Crystal & Symmetry & Case & Method & Remark & Result \\
\hline
hexagonal AsSeSn2 & P63/mmc, No. 194 & - & ML-r2SCAN+rVV10 & - & absorptive part of the interband relative permittivity at 3 eV 18.2 \\
monoclinic CrRbS4Sn & Pm, No. 6 & 300 K & ML-r2SCAN & - & percent 4-phonon contribution to τ⁻¹ of heat-carrying phonons 9.4 \\
triclinic AlB2LaO6 & P-1, No. 2 & - & ML-r2SCAN & - & E-modulus 168 GPa \\
orthorhombic F2GeO & Pca21, No. 29 & - & ML-r2SCAN+rVV10 & - & hole eff. mass (c direction) 9.2 m0 \\
tetragonal Al2Ir3Zr & P4/mmm, No. 123 & - & ML-r2SCAN & - & single-crystal elastic constant C13 165 GPa \\
amorphous Al33Se35Te32 & - & - & ML-r2SCAN+rVV10 & a learned potential made the glass & average coordination number 3.2 \\
hexagonal C2Nb4SbZn & P-6m2, No. 187 & - & ML-r2SCAN & - & light transmittance τv of a 10 nm layer 23.8 % \\
orthorhombic C20Cr10Cu4Y5 & Pccm, No. 49 & - & ML-r2SCAN & - & saturation magnetisation μ_0M_s 0.007 T \\
hexagonal AgGdGe & P-62m, No. 189 & - & ML-r2SCAN & - & dip reflectance 45.7 % \\
tetragonal Ba5BiSi2 & I4/mcm, No. 140 & - & ML-r2SCAN & - & maximum plasma frequency 0.46 eV \\
cubic IrMg2 & Fm-3m, No. 225 & neutral point defect V_Mg, in the magnesium-rich limit & ML-r2SCAN & - & net magnetic moment change Δμ -0.01 Bohr magnetons \\
Ca2O3 & Cmcm & - & ML-HSE06 & - & sub-bandgap reflectance 0.080 \\
hexagonal Ni2Y & P6/mmm, No. 191 & - & ML-r2SCAN & - & reflectance at a wavelength of 450 nm 58.6 % \\
cubic Fe11Sn5 & Pm-3m, No. 221 & - & ML-r2SCAN & - & reflectance at a wavelength of 550 nm 54.0 % \\
tetragonal MgPd8Sr9W10 & P4/mmm, No. 123 & - & ML-r2SCAN & - & ε2 at 633 nm 18.2 \\
monoclinic AsBiCd4O12Pa2 & P21/c, No. 14 & - & ML-r2SCAN shifted to the HSE06 gap & - & refractive index n (λ = 589 nm) 2.27 \\